Machine-learning estimates, not calculations

* TaTe₂(201̄)/ZrSi(010): estimated r2SCAN+rVV10 ideal work of separation 0.59 J/m2